Properties predicted by machine learning for real and hypothetical materials.

[ML-r2SCAN+rVV10 and r2SCAN] Ba2GeTe2S2 (space group P21/m): electron polaron binding = 31 meV
[ML-r2SCAN+rVV10 and r2SCAN] TiP2Se6 (space group R3, rhombohedral): electron polaron binding = 42 meV
[ML-DFT-r2SCAN] Na2SnO2 (space group P2_12_12_1, orthorhombic): electron polaron binding = 136 meV
[ML-r2SCAN+rVV10 and r2SCAN] Pr3SbSe3 (space group C2): electron polaron binding = 15 meV
[ML-DFT-r2SCAN] LiCa4Si4N8F (space group P4nc, tetragonal): electron polaron binding = 147 meV
[ML-DFT-r2SCAN] Ca2Mg2P2O (space group I4/mmm, tetragonal): electron polaron binding = 42 meV
[ML-DFT-r2SCAN] BaZn(PdO3)F (space group P-6, hexagonal): electron polaron binding = 135 meV
[ML-DFT-r2SCAN] Y3Al3Sb4O15 (space group P21/c): electron polaron binding = 176 meV
[ML-DFT-r2SCAN] K4Rb6Zn15O20 (space group P4/ncc, tetragonal): electron polaron binding = 95 meV
[ML-DFT-r2SCAN] LaMgInSe3 (space group Cmcm): electron polaron binding = 55 meV
[ML-r2SCAN+rVV10 and r2SCAN] Cs3TlCe2Se6 (space group C2/m, monoclinic): electron polaron binding = 109 meV
[ML-DFT-r2SCAN] Ba3(BO3)(PO4) (space group P6_3mc, hexagonal): electron polaron binding = 173 meV
[ML-DFT-r2SCAN] LaSeH (space group P63/mmc): electron polaron binding = 41 meV
[ML-DFT-r2SCAN] Sr4MgGe2N6 (space group Fddd, orthorhombic): electron polaron binding = 64 meV
[ML-r2SCAN+rVV10 and r2SCAN] SrBaTe2 (space group R-3m, rhombohedral): electron polaron binding = 30 meV
[ML-r2SCAN+rVV10 and r2SCAN] Cs3Ho3Mn3SiSe11 (space group C2/m, monoclinic): electron polaron binding = 46 meV
[ML-r2SCAN+rVV10 and r2SCAN] TlYbCl3 (space group Pnma, orthorhombic): electron polaron binding = 60 meV
[ML-r2SCAN+rVV10 and r2SCAN] GeSeS (space group C2/m, monoclinic): electron polaron binding = 23 meV
[ML-DFT-r2SCAN] RbCdZn2(BO3)2F (space group P-31c, trigonal): electron polaron binding = 138 meV
[ML-DFT-r2SCAN] Zn2Mg2As2O (space group I4/mmm, tetragonal): electron polaron binding = 24 meV
[ML-r2SCAN+rVV10 and r2SCAN] MoSeO3 (space group P2_1/m, monoclinic): electron polaron binding = 107 meV
[ML-DFT-r2SCAN] RbCdZn2(CO3)2F (space group P-31c): electron polaron binding = 157 meV
[ML-r2SCAN+rVV10 and r2SCAN] ZnB2Te4 (space group I-4, tetragonal): electron polaron binding = 3 meV
[ML-DFT-r2SCAN] Ca2LiGaF8 (space group Cmmm, orthorhombic): electron polaron binding = 253 meV
[ML-DFT-r2SCAN] K2(H3PO4)(SeO4) (space group Pc): electron polaron binding = 209 meV
[ML-r2SCAN+rVV10 and r2SCAN] RbNdGeS4 (space group P21): electron polaron binding = 86 meV
[ML-DFT-r2SCAN] Be3WMo2N6 (space group P6_3cm, hexagonal): electron polaron binding = 43 meV
[ML-r2SCAN+rVV10 and r2SCAN] MgTl6As5F27 (space group R-3m): electron polaron binding = 246 meV
[ML-DFT-r2SCAN] SrAg2GeTeS3 (space group P1, triclinic): electron polaron binding = 25 meV
[ML-r2SCAN+rVV10 and r2SCAN] Sr8Ca6Te7Se5S2 (space group Imma): electron polaron binding = 43 meV
[ML-r2SCAN+rVV10 and r2SCAN] K4O3 (space group P2_1/m, monoclinic): electron polaron binding = 141 meV
[ML-DFT-r2SCAN] Sr2ZnMoO6 (space group Fm-3m, cubic): electron polaron binding = 251 meV